ML estimates for known or invented materials

Calculations on a CuHfO3(11-1) slab [P-1] (from the bulk band edges) with ML-r2SCAN yield a valence band maximum below the vacuum level of 6.1 eV.
Calculations on the (010) surface of Fr2ZnBr4 [Pnma] (from the bulk band edges) with ML-r2SCAN+rVV10 yield a valence band maximum below the vacuum level of 6.7 eV.
With ML-HSE06, we obtain for a BaLi2O2(118) slab [I41/amd] (from the bulk band edges) a valence band maximum below the vacuum level of 4.2 eV.
Calculations on a Li2NiSiO4(210) slab [Pna21] (from the bulk band edges) with ML-r2SCAN+U yield a valence band maximum below the vacuum level of 6.0 eV.
With ML-HSE06, we obtain for the (102) surface of CaAgSeF [P4/nmm] (from the bulk band edges) a valence band maximum below the vacuum level of 5.1 eV.
Calculations on an InIrO4(100) slab [P21/c] (from the bulk band edges) with ML-HSE06 yield a valence band maximum below the vacuum level of 6.9 eV.
With ML-r2SCAN, we obtain for a LiSrAlSb2(001) slab [P2/m] (from the bulk band edges) a valence band maximum below the vacuum level of 3.4 eV.
Calculations on the (100) surface of Ra2Li4U3O13 [Pbcm] (from the bulk band edges) with ML-r2SCAN yield a valence band maximum below the vacuum level of 4.9 eV.
Calculations on a SmAgTe2(100) slab [Pnma] (from the bulk band edges) with ML-r2SCAN+rVV10 (remark: 4f levels left out) yield a valence band maximum below the vacuum level of 5.6 eV.
With ML-HSE06, we obtain for an ordered TlTe0.5S1.5(001) slab [Pnma] (from the bulk band edges) a valence band maximum below the vacuum level of 5.1 eV.
Calculations on a BeGa2GeAs4(116) slab [I-42m] (from the bulk band edges) with ML-r2SCAN+rVV10 yield a valence band maximum below the vacuum level of 5.1 eV.
Calculations on a PtMoTeO6(001) slab [P21212] (from the bulk band edges) with ML-r2SCAN+U+rVV10 yield a valence band maximum below the vacuum level of 7.1 eV.
Calculations on an ordered Sr0.5Ca0.5Te(0001) slab [R-3m] (from the bulk band edges) with ML-HSE06 yield a valence band maximum below the vacuum level of 3.7 eV.
Calculations on a Ho2Zn(SO4)2(SeO3)2(010) slab [P-1] (from the bulk band edges) with ML-HSE06 (remark: 4f levels left out) yield a valence band maximum below the vacuum level of 8.6 eV.
Calculations on a HoGaO3(21-30) slab [P63cm] (from the bulk band edges) with ML-r2SCAN (remark: 4f levels left out) yield a valence band maximum below the vacuum level of 6.2 eV.
With ML-r2SCAN, we obtain for a ScVO4(112) slab [Cmcm] (from the bulk band edges) a valence band maximum below the vacuum level of 8.1 eV.